| formula | theory | remark | ⟨CN⟩ |
|---|---|---|---|
| amorphous Sb72Te19Se9 | ML-r2SCAN+rVV10 | a learned potential made the glass | 2.9 |
| SiC0.195N0.104 glass (1.851 g/cm3) | ML-r2SCAN+rVV10 | a learned potential made the glass; the potential biases the coordination | 3.7 |
| amorphous Fe43Si37B20 | ML-r²SCAN | a learned potential made the glass | 10.5 |
| Te-Ag glass (9 at.% Ag, balance Te) | ML-r2SCAN+rVV10 | a learned potential made the glass | 2.9 |
| amorphous Ge33Sn10Te57 | ML-r2SCAN+rVV10 | a learned potential made the glass | 2.9 |
| Te-Se-Ge glass (25 at.% Se and 19 at.% Ge, balance Te) | ML-r2SCAN+rVV10 | a learned potential made the glass | 2.5 |
| Co-Si-N-H glass (30 at.% Si, 23 at.% N and 3 at.% H, balance Co, 2.903 g/cm3) | ML-r2SCAN+rVV10 | a learned potential made the glass; the potential biases the coordination | 5.9 |
| Ge-Se-Te glass (28 at.% Se and 14 at.% Te, balance Ge) | ML-r2SCAN+rVV10 | a learned potential made the glass | 3.2 |
| amorphous Sb23La77 | ML-r2SCAN+rVV10 | a learned potential made the glass | 10.4 |
| Ti-W-Co glass (37 at.% W and 9 at.% Co, balance Ti) | ML-r²SCAN | a learned potential made the glass | 12.6 |
| Te-Se-P glass (27 at.% Se and 4 at.% P, balance Te) | ML-r2SCAN+rVV10 | a learned potential made the glass | 2.2 |
| amorphous Hf70Si30 | ML-r²SCAN | a learned potential made the glass | 11.8 |
| S-Ag-In glass (19 at.% Ag and 14 at.% In, balance S) | ML-r2SCAN+rVV10 | a learned potential made the glass | 3.7 |
| Te-Ga-Sb glass (19 at.% Ga and 18 at.% Sb, balance Te) | ML-r2SCAN+rVV10 | a learned potential made the glass | 2.9 |
| amorphous Ge23Sn19Te43Se15 | ML-r2SCAN+rVV10 | a learned potential made the glass | 2.9 |
| Co-P-Hf glass (12 at.% P and 6 at.% Hf, balance Co) | ML-r²SCAN | a learned potential made the glass | 12.3 |